Machine-learning estimates, not calculations

TaB2(10-11) grown on CuTe(001) | ML-predicted r2SCAN+rVV10 | ideal work of separation 0.59 J m-2
NdZn(100) grown on K2S3(010) | ML-predicted r2SCAN+rVV10 (remark: this method failed a lab check: work of separation) | ideal work of separation 2.38 J m-2
Hf(10-10) grown on Co2MnSi(111) | ML-predicted r2SCAN+rVV10 | ideal work of separation 4.6 J m-2
Pm-3m FeCo(110) on I41/amd ThSiO4(100) | ML-predicted r2SCAN+rVV10 (remark: this method failed a lab check: work of separation) | ideal work of separation 1.31 J m-2
CuAu3(111) grown on MgMoN2(0001) | ML-predicted r2SCAN+rVV10 (remark: this method failed a lab check: work of separation) | ideal work of separation 2.33 J m-2
Cu(100) grown on NiAl(110) | ML-predicted r2SCAN+rVV10 | ideal work of separation 3.25 J m-2
monoclinic Ga2O3(100) grown on cubic SrZrO3(100) | ML-predicted r2SCAN+rVV10 | ideal work of separation 1.83 J m-2
Ru(0001)/antifluorite-structured Li2O(111) | ML-predicted r2SCAN+rVV10 (remark: this method failed a lab check: a work of adhesion's change between two substrates) | ideal work of separation 0.76 J m-2
Pm-3m HoHg(110) on Pm-3m HfIr3(100) | ML-predicted r2SCAN+rVV10 | ideal work of separation 4 J m-2
Pm-3m YMg(110) on P4/mmm NbIr(100) | ML-predicted r2SCAN+rVV10 | ideal work of separation 3.98 J m-2
Fm-3m Ir(110) on Cmcm VB(010) | ML-predicted r2SCAN+rVV10 | ideal work of separation 5.77 J m-2
Zr5Si3(0001) grown on AlP(111)A | ML-predicted r2SCAN+rVV10 (remark: this method failed a lab check: work of separation) | ideal work of separation 2.79 J m-2
ZnSe(110) grown on Dy2O2Te(103) | ML-predicted r2SCAN+rVV10 | ideal work of separation 0.59 J m-2
RaF2(111) grown on NiTiO3(0001) | ML-predicted r2SCAN+rVV10 | ideal work of separation 1.7 J m-2
Ta3Al2C(100) grown on Ra(100) | ML-predicted r2SCAN+rVV10 | ideal work of separation 1.71 J m-2
Gd2BiO2(001) grown on Sc2C(0001) | ML-predicted r2SCAN+rVV10 | ideal work of separation 2.7 J m-2
Pt(100) grown on Ir2Si(100) | ML-predicted r2SCAN+rVV10 | ideal work of separation 4.47 J m-2
NbP(001) grown on Cu3PSe4(110) | ML-predicted r2SCAN+rVV10 (remark: this method failed a lab check: work of separation) | ideal work of separation 2.72 J m-2
Pnma ZrGe(010) on Fm-3m Co(100) | ML-predicted r2SCAN+rVV10 | ideal work of separation 3.67 J m-2
Ir(111) grown on NdHg(110) | ML-predicted r2SCAN+rVV10 | ideal work of separation 3.53 J m-2
Nb4N5(001) grown on SrO2(001) | ML-predicted r2SCAN+rVV10 (remark: this method failed a lab check: work of separation) | ideal work of separation 1.87 J m-2
CuAu(101)/Al-terminated aluminium diboride-structured AlB2(0001) | ML-predicted r2SCAN+rVV10 (remark: this method has passed no lab check, and failed one on pairs that react) | ideal work of separation 2.88 J m-2
Cmce FeSi2(110) on R-3m LaCuO2(01-12) | ML-predicted r2SCAN+rVV10 | ideal work of separation 2.09 J m-2
YCu5(10-10) grown on CoAl(100) | ML-predicted r2SCAN+rVV10 | ideal work of separation 4.13 J m-2